Estimates from a network trained on simulations for known or invented materials (not simulated directly):

Sr2SbF (Cmcm), fluorine vacancy by ML-r²SCAN with HSE06 band edges (remark: further charges may be stable) → (0/−1) CTL above the VBM 1.5 eV
Y5ScN6 (C2/m), zirconium-on-yttrium substitution by ML-r²SCAN with HSE06 band edges (remark: further charges may be stable) → (0/−1) CTL above the VBM 1.5 eV
CsNb4Br11 (Pmma), oxygen-on-bromine substitution by ML-r²SCAN+rVV10 with HSE06 band edges (remark: further charges may be stable) → (0/−1) CTL above the VBM 1.0 eV
AlTaO4 (Pbcn), N on O's site by ML-r²SCAN with HSE06 band edges (remark: further charges may be stable) → (0/−1) CTL above the VBM 2.1 eV
Sr2GaSbO6 (I4/m), lithium-on-strontium substitution by ML-DD-RSH-CAM (remark: further charges may be stable) → (0/−1) CTL above the VBM 1.6 eV
CuYS2 (P-4m2), titanium-on-copper substitution by ML-r²SCAN with HSE06 band edges (remark: further charges may be stable) → (0/−1) CTL above the VBM 2.3 eV
calcium magnesium dicarbonate (R-3), lithium-on-magnesium substitution by ML-HSE06 (remark: further charges may be stable) → (0/−1) CTL above the VBM 0.8 eV
dibismuth triselenide (R-3m), mercury-on-bismuth substitution by ML-r²SCAN+rVV10 with HSE06 band edges (remark: further charges may be stable) → (0/−1) CTL above the VBM 0.0 eV
ZrSe2 (P-3m1), Mn on Zr's site by ML-HSE06 (remark: further charges may be stable) → (0/−1) CTL above the VBM 0.2 eV
SbO(PO4) (P212121), silicon-on-antimony substitution by ML-HSE06 (remark: further charges may be stable) → (0/−1) CTL above the VBM 1.4 eV
LaSiBO5 (P31), chlorine-on-oxygen substitution by ML-r²SCAN with HSE06 band edges (remark: further charges may be stable) → (0/−1) CTL above the VBM 5.4 eV
Rb4NpPu3S8 (R-3m), sulfur on the plutonium site by ML-HSE06 (remark: further charges may be stable) → (0/−1) CTL above the VBM 0.8 eV
Sr2SiO4 (P21/c), C on O's site by ML-r²SCAN with HSE06 band edges (remark: further charges may be stable) → (0/−1) CTL above the VBM 3.6 eV
Zn3CdTe4 (P-4m2), cadmium on the tellurium site by ML-HSE06 (remark: further charges may be stable) → (0/−1) CTL above the VBM 1.6 eV
lithium niobite (LiNbO2), oxygen vacancy by ML-r²SCAN with HSE06 band edges (remark: further charges may be stable) → (0/−1) CTL above the VBM 1.7 eV
CdZnSe2 (P-4m2), lithium-on-zinc substitution by ML-HSE06 (remark: further charges may be stable) → (0/−1) CTL above the VBM 0.0 eV
γ-Sr2GeSe4, lithium-on-strontium substitution by ML-DD-RSH-CAM (remark: further charges may be stable) → (0/−1) CTL above the VBM 0.7 eV
Ge2SeS (P21/m), nitrogen-on-sulfur substitution by ML-r²SCAN+rVV10 with HSE06 band edges (remark: further charges may be stable) → (0/−1) CTL above the VBM 0.2 eV
cadmium(II) telluride (F-43m), chromium-on-cadmium substitution by ML-HSE06 (remark: further charges may be stable) → (0/−1) CTL above the VBM 1.3 eV
Hf2RuPdBi2 (I-42d), C on Bi's site by ML-r²SCAN with HSE06 band edges (remark: further charges may be stable) → (0/−1) CTL above the VBM 0.2 eV
AgCoSbS3 (P212121), Co on Ag's site by ML-r²SCAN with HSE06 band edges (remark: further charges may be stable) → (0/−1) CTL above the VBM 1.7 eV
BaPt2O5 (Pnma), platinum vacancy by ML-r²SCAN with HSE06 band edges (remark: further charges may be stable) → (0/−1) CTL above the VBM 1.0 eV
FrRaHgSb (F-43m), mercury on the radium site by ML-HSE06 (remark: further charges may be stable) → (0/−1) CTL above the VBM 0.4 eV
lithium astatide (P63/mmc), nickel-on-lithium substitution by ML-r²SCAN with HSE06 band edges (remark: further charges may be stable) → (0/−1) CTL above the VBM 2.8 eV